Estimates, from a fitted model

# ML-estimated bulk modulus [GPa]; ML-estimated formation enthalpy [eV/atom]
C2/m Y3C2O 130, -1.6
MgTa4Mo3O14 180, -2.6
Sc2C2 160, -0.71
AlFe3CN 190, -0.23
Pm-3m Cs4N 6.2, -0.11
Rb2NbO4 34, -2.5
Cs2AgP 18, -0.42
Hg3AsI3Cl6 14, -0.60
ZrPtIn 150, -0.9
P41212 Ti5Ge4 140, -0.73
SmSbAs 65, -1.0
Sr2ReO4 140, -2.6
Ga2WSe2O10 56, -1.6
Ce11In6Ge4 56, -0.70
Mn2O 120, -1.2
Al4GeC4 170, -0.15
Cu2ScSbO6 140, -1.9
Mn3Ga2(SiO4)3 170, -2.7
P4/mmm CeIrO5 110, -2.0
SmCd12Ru4 90, -0.05
Ba3Sm5Se13 51, -2.0
P63mc HoAl3C3 160, -0.50
NaCaBe2F7 55, -3.7
DyCoIn5 77, -0.32
Co4PtC4 240, 0.19
Mg0.87Fe0.13SiO3 140, -3.1
Pnma LaAgO2 90, -2.4
R-3m Sb2Te1.75Se1.11S0.08 42, -0.17
CeAl8Cr4 110, -0.27
TiRhGa 170, -0.74
CoBrO4 33, -0.43
BaDy2Al2O7 160, -3.7